Surrogate-model predictions

monoclinic HfO2 (space group P21/c), vacancy of O next to interstitial Li; ML-hybrid DFT (HSE06) (remark: shallow levels aren't counted); transition level above valence band (0/-1) 5.16 eV
4H-carborundum, Au-S pair (Au_Si–S_C); surrogate hybrid DFT (HSE06); binding energy (positive if they attract) (Au_Si(-2) + S_C(+1) → Au_Si–S_C(-1)) 3.49 eV